Output of a DFT surrogate for materials that may not exist (not calculations).

Crystal	Theory	Remark	Work of adhesion (capped at twice the metal surface energy) [J/m^2]
Os(0001) deposited on TiN(001) (rock salt structure)	ML-r2SCAN+rVV10	this method failed a lab check	2.88
NiAl(110) on MgF2(110) (rutile structure)	ML-r2SCAN+rVV10	this method failed a lab check	0.51
Na(110) deposited on MgGa2O4(001) (spinel structure)	ML-r2SCAN+rVV10	this method failed a lab check	0.51
In(101) deposited on Sc2O3(110) (bixbyite structure)	ML-r2SCAN+rVV10	this method failed a lab check	0.73
Tl(0001) deposited on SrF2(110) (fluorite structure)	ML-r2SCAN+rVV10	this method failed a lab check	0.354
Ce(001) deposited on ZrO2(−111) (baddeleyite structure)	ML-r2SCAN+rVV10	this method failed a lab check	1.78
Rh(001) deposited on B-terminated TaB2(0001) (aluminium diboride structure)	ML-r2SCAN+rVV10	this method failed a lab check	5.1
Pb(001) deposited on YF3(111) (β-YF3 structure)	ML-r2SCAN+rVV10	this method failed a lab check	0.320
Rh(111) deposited on MgO(001) (rock salt structure)	ML-r2SCAN+rVV10	this method failed a lab check	0.98
Ru(0001) on N-ended Ta2N(−12−11) (ε-Fe2N structure)	ML-r2SCAN+rVV10	this method failed a lab check	4.18
Au(111) deposited on Al-terminated V2AlC(0001) (211 MAX structure)	ML-r2SCAN+rVV10	this method failed a lab check	2.46
Cu3Au(111) on LaScO3(001) (orthorhombic perovskite structure)	ML-r2SCAN+rVV10	this method failed a lab check	1.12
Pt3Sn(111) on ZrO2(210) (polar orthorhombic hafnia structure)	ML-r2SCAN+rVV10	this method failed a lab check	1.26
TiN(001) deposited on N-terminated Ti3AlN(111) (antiperovskite structure)	ML-r2SCAN+rVV10	this method failed a lab check	2.17
Ru(0001) on Si-ended Mo3Si(110) (A15 structure)	ML-r2SCAN+rVV10	this method failed a lab check	4.59
Zr(0001) on PbO(001) (litharge structure)	ML-r2SCAN+rVV10	this method failed a lab check	1.00
CuZn(110) deposited on NbSi2(11−21) (C40 structure)	ML-r2SCAN+rVV10	this method failed a lab check	2.85
Sc(0001) deposited on NaF(001) (rock salt structure)	ML-r2SCAN+rVV10	this method failed a lab check	0.55
TiN(001) deposited on InTaO4(010) (wolframite structure)	ML-r2SCAN+rVV10	this method failed a lab check	1.63
Ta(110) on Mg-ended KMgF3(001) (cubic perovskite structure)	ML-r2SCAN+rVV10	this method failed a lab check	0.63
Sn(100) deposited on KCl(001) (rock salt structure)	ML-r2SCAN+rVV10	this method failed a lab check	0.241
K(110) on Sr2TiO4(001) (K2NiF4 structure)	ML-r2SCAN+rVV10	this method failed a lab check	0.259
Ag(111) deposited on Si-terminated V3Si(111) (A15 structure)	ML-r2SCAN+rVV10	this method failed a lab check	2.37
Ag(111) on YOF(0001) (rhombohedral oxyfluoride structure)	ML-r2SCAN+rVV10	this method failed a lab check	0.427
Al3Sc(111) on K-ended KMgF3(001) (cubic perovskite structure)	ML-r2SCAN+rVV10	this method failed a lab check	0.343
Ni(001) on BeO(11−20) (wurtzite structure)	ML-r2SCAN+rVV10	this method failed a lab check	1.09
CuPd(110) deposited on LaScO3(010) (orthorhombic perovskite structure)	ML-r2SCAN+rVV10	this method failed a lab check	1.45
K(110) on LaInO3(010) (orthorhombic perovskite structure)	ML-r2SCAN+rVV10	this method failed a lab check	0.292
Fe(110) on YSi(111) (CrB structure)	ML-r2SCAN+rVV10	this method failed a lab check	3.14
Pt3Sn(111) deposited on LaScO3(100) (orthorhombic perovskite structure)	ML-r2SCAN+rVV10	this method failed a lab check	1.28
Sb(0001) on C-ended MoC(0001) (tungsten carbide structure)	ML-r2SCAN+rVV10	this method failed a lab check	0.59
Os(0001) deposited on HfSiO4(100) (zircon structure)	ML-r2SCAN+rVV10	this method failed a lab check	1.14